Surrogate-model predictions

According to ML-estimated r2SCAN+rVV10, a Pm-3m ThRh3(100)/Im-3m Nb(111) junction has a work of separation of 5.63 J/m².
At the ML-estimated r2SCAN+rVV10 level, an Immm Ti3B4(001)/Pm-3m VTc(110) junction shows a work of separation of 4.06 J/m².
At the ML-estimated r2SCAN+rVV10 level, the GeO2(101) (rutile structure)–Be(0001) interface (remark: this method failed a lab check: a work of adhesion's change between two substrates) shows a work of separation of 2.33 J/m².
According to ML-estimated r2SCAN+rVV10, an I4/mcm W5Si3(100)/Fddd TiSi2(111) junction has a work of separation of 3.02 J/m².
According to ML-estimated r2SCAN+rVV10, Im-3m Cr(100) on P63/mmc Pt2B(0001) has a work of separation of 3.82 J/m².
At the ML-estimated r2SCAN+rVV10 level, P-6m2 WC(10-11) on Pnma HfSi(001) shows a work of separation of 3.7 J/m².
According to ML-estimated r2SCAN+rVV10, a P21/m TaSe3(001)/Ama2 Sr2SnS4(010) junction (remark: this method failed a lab check: work of separation) has a work of separation of 0.43 J/m².
At the ML-estimated r2SCAN+rVV10 level, a P63/mmc TaS2(0001)/F-43m GaSb(100) junction (remark: this method failed a lab check: work of separation) shows a work of separation of 0.6 J/m².
At the ML-estimated r2SCAN+rVV10 level, Pm-3m CuAu3(100) on F-43m CdS(100) (remark: this method failed a lab check: work of separation) shows a work of separation of 1.75 J/m².
At the ML-estimated r2SCAN+rVV10 level, a P4/mmm TaRu(101)/P3121 GeO2(10-11) junction (remark: this method failed a lab check: work of separation) shows a work of separation of 2.79 J/m².
At the ML-estimated r2SCAN+rVV10 level, I4/mcm V5Si3(100) on Fm-3m NdTe(100) shows a work of separation of 2.37 J/m².
According to ML-estimated r2SCAN+rVV10, a P63mc Ru7B3(0001)/P63/mmc C(0001) junction has a work of separation of 1.14 J/m².
According to ML-estimated r2SCAN+rVV10, I41/amd TbPO4(100) on P-3m1 PtS2(0001) has a work of separation of 0.38 J/m².
At the ML-estimated r2SCAN+rVV10 level, Pnma MoGe2(101) on I4/mmm Ba2ZrS4(001) (remark: this method failed a lab check: work of separation) shows a work of separation of 1.06 J/m².
According to ML-estimated r2SCAN+rVV10, a Fm-3m ThP(100)/P63/mmc WSe2(0001) junction (remark: this method failed a lab check: work of separation) has a work of separation of 0.65 J/m².
According to ML-estimated r2SCAN+rVV10, a Fm-3m NiSi2(111)/Pnma GeSe(100) junction (remark: this method failed a lab check: work of separation) has a work of separation of 0.68 J/m².
According to ML-estimated r2SCAN+rVV10, a Pca21 ZrO2(210)/P-3m1 MgBe2N2(0001) junction has a work of separation of 1.33 J/m².
At the ML-estimated r2SCAN+rVV10 level, I41/amd YSi2(001) on Fm-3m Ag(110) shows a work of separation of 2.16 J/m².
According to ML-estimated r2SCAN+rVV10, Pm-3m CoAl(111) on Fm-3m Co(111) has a work of separation of 4.11 J/m².
At the ML-estimated r2SCAN+rVV10 level, an I41/a CaZnF4(101)/Pnma TcP3(100) junction shows a work of separation of 0.74 J/m².
At the ML-estimated r2SCAN+rVV10 level, an I41/amd YSi2(101)/I4/mmm VNi3(112) junction shows a work of separation of 3.64 J/m².
At the ML-estimated r2SCAN+rVV10 level, a Fm-3m Mg2Ge(111)/R-3 YI3(0001) junction shows a work of separation of 0.32 J/m².
At the ML-estimated r2SCAN+rVV10 level, a P-3m1 Co2AlSi2(11-20)/Fd-3m LuIr2(110) junction shows a work of separation of 4.11 J/m².
According to ML-estimated r2SCAN+rVV10, Cmcm CrB(021) on R-3m RbSmSe2(10-14) (remark: this method failed a lab check: work of separation) has a work of separation of 1.94 J/m².